Crystal & Space group & System & Theory & Result \\
\hline
BiO(HCO3) & C2/m & - & ML-r2SCAN+rVV10 & E$_{form}$ -1.3 eV/atom \\
Cd3ZnO4 & Pmn21 & at 300 K & ML-DFT-r2SCAN & isotopically pure κ$_{ph}$ 7 W/(m K) \\